A fitted model's guesses (not simulated directly).

ML-r²SCAN predicts that the thorium tungsten nitride Th3W4N12 (space group Im-3) has a shear modulus of 122 GPa.
ML-GGA-PBEsol predicts that SrMg7Hg8O16 (space group C2/m) has a formation energy of -1.58 eV per atom.